# Learned estimates of DFT results for materials that may not exist (not calculations)

Compound & Functional & Remark & Electron Schottky barrier [eV] \\
\hline
LuPd(111)/Nb$_2$O$_5$(100) interface & ML-r2SCAN+rVV10 with HSE06 band edges & this method failed a lab check & 0.2 \\